Estimates, from a fitted model

% Mn2.43Fe0.4324Co0.0376Ca0.12Ga1.98Se3O12: ML-estimated elastic constant C12 = 72 gigapascals
As a reference point, Cr<sub>3</sub>Sn<sub>7</sub> has an ML-estimated elastic constant C12 of 31.1 gigapascals.
In NF<sub>3</sub> [No. 176] the ML-estimated C_12 is 1.48 GPa at room temperature.